According to an ML model of a learned potential, amorphous Ge–Te–S (24 at.% Ge, 63 at.% Te and 13 at.% S) has a mass density ρ_m of 4.96 g/cc.

At the ML model of a learned potential level, amorphous yttrium scandium gallium oxide (Sc/(Y+Sc+Ga) = 0.3, Ga/(Y+Sc+Ga) = 0.15) shows a mass density ρ_m of 4.57 g/cc.

According to an ML model of a learned potential, amorphous Y0.47Ga0.28Ta0.25Ox has a mass density ρ_m of 5.78 g/cc.

According to an ML model of a learned potential, amorphous Ge–Te–Se–S (10 at.% Ge, 69 at.% Te, 15 at.% Se and 6 at.% S) has a mass density ρ_m of 5.22 g/cc.

According to an ML model of a learned potential, amorphous Al0.6Mg0.25Si0.15Ox has a mass density ρ_m of 2.78 g/cc.

According to an ML model of a learned potential, amorphous Ge–As–Sb–Se (11 at.% Ge, 5 at.% As, 58 at.% Sb and 26 at.% Se) has a mass density ρ_m of 5.60 g/cc.

According to an ML model of a learned potential, amorphous Ge–Te–Se (25 at.% Ge, 21 at.% Te and 54 at.% Se) has a mass density ρ_m of 4.34 g/cc.

At the ML model of a learned potential level, amorphous As–Se (22 at.% As and 78 at.% Se) shows a mass density ρ_m of 4.18 g/cc.

At the ML model of a learned potential level, amorphous Al59Sb34Sc7 oxide shows a mass density ρ_m of 3.81 g/cc.

According to an ML model of a learned potential, amorphous Sb–Te–Se (32 at.% Sb, 13 at.% Te and 55 at.% Se) has a mass density ρ_m of 5.31 g/cc.

According to an ML model of a learned potential, amorphous Sr-Ge-O-N (cation ratio Sr:Ge = 59:41, N/(N+O) = 0.4) has a mass density ρ_m of 4.32 g/cc.

According to an ML model of a learned potential, amorphous Sb19Si4Te65S12 has a mass density ρ_m of 5.46 g/cc.

At the ML model of a learned potential level, amorphous Ga–Sb–Te–S (4 at.% Ga, 17 at.% Sb, 59 at.% Te and 20 at.% S) shows a mass density ρ_m of 5.37 g/cc.

According to an ML model of a learned potential, amorphous Si-Mg-Ti-O-N (cation ratio Si:Mg:Ti = 56:34:10, N/(N+O) = 0.23) has a mass density ρ_m of 2.77 g/cc.

At the ML model of a learned potential level, amorphous Si0.61Y0.23Ta0.16Ox shows a mass density ρ_m of 3.76 g/cc.

At the ML model of a learned potential level, amorphous Ga–S (27 at.% Ga and 73 at.% S) shows a mass density ρ_m of 2.71 g/cc.

According to an ML model of a learned potential, amorphous Ga–As–Se (13 at.% Ga, 57 at.% As and 30 at.% Se) has a mass density ρ_m of 4.61 g/cc.

At the ML model of a learned potential level, amorphous Ga–Ge–Se–S (22 at.% Ga, 5 at.% Ge, 51 at.% Se and 22 at.% S) shows a mass density ρ_m of 3.94 g/cc.

According to an ML model of a learned potential, amorphous As28Se72 has a mass density ρ_m of 4.21 g/cc.

At the ML model of a learned potential level, amorphous Al0.42Si0.31Mg0.27Ox shows a mass density ρ_m of 2.67 g/cc.

According to an ML model of a learned potential, amorphous La0.6Si0.4Ox has a mass density ρ_m of 4.99 g/cc.

At the ML model of a learned potential level, amorphous Ge37Si10Te53 shows a mass density ρ_m of 5.05 g/cc.

At the ML model of a learned potential level, amorphous Si–Sb–Se (5 at.% Si, 16 at.% Sb and 79 at.% Se) shows a mass density ρ_m of 4.49 g/cc.

At the ML model of a learned potential level, amorphous Si58Ta42 oxide shows a mass density ρ_m of 4.16 g/cc.